Surrogate-model predictions

Compound & Functional & Remark & Interface separation energy [J/m²] \\
\hline
tetragonal copper dialuminide (211) on a tantalum nitride (10-11) [P-6m2] substrate & estimated r2SCAN+rVV10 & - & 3.59 \\
P63/mmc Ti3AlC2(0001) on R-3m RbLuO2(0001) & estimated r2SCAN+rVV10 & this method failed a lab check: work of separation & 0.51 \\
1T'-MoTe2(001) on an orthorhombic Fe3Al2Si4(001) substrate & estimated r2SCAN+rVV10 & - & 1.49 \\
rhombohedral KTbS2(10-14) on a pyrite-type platinum diarsenide (110) substrate & estimated r2SCAN+rVV10 & - & 0.68 \\
tetragonal bismuth oxyfluoride (001) on a trigonal zirconium disulfide (0001) substrate & estimated r2SCAN+rVV10 & - & 0.29 \\
cubic yttrium antimonide (100) on a trigonal tellurium(10-10) substrate & estimated r2SCAN+rVV10 & this method failed a lab check: work of separation & 0.57 \\
Fm-3m CrN(100) on Fd-3m Co3O4(100) & estimated r2SCAN+rVV10 & - & 2.27 \\
rhombohedral diyttrium carbide (10-14) on a trigonal SrZn2P2(0001) substrate & estimated r2SCAN+rVV10 & this method failed a lab check: work of separation & 1.96 \\
C2/m CuAl(001) on Pnma FeB(001) & estimated r2SCAN+rVV10 & - & 3.23 \\
tetragonal titanium trialuminide (001) on an orthorhombic scandium monogermanide (111) substrate & estimated r2SCAN+rVV10 & - & 2.53 \\
C15 ScNi2(111) on a tetragonal niobium arsenide (001) substrate & estimated r2SCAN+rVV10 & - & 4.37 \\
hexagonal niobium nitride (10-10) on a half-Heusler niobium iron antimonide (110) substrate & estimated r2SCAN+rVV10 & this method failed a lab check: work of separation & 2.12 \\